Output of a DFT surrogate for real and hypothetical materials (not simulated directly).

* MoVZn₂RbO₈ (P2₁/c), (001) slab: an ML model of the study of adsorption in HSE06 (starting from r2SCAN's structures) adsorption energy of H2O by HSE06 -0.64 eV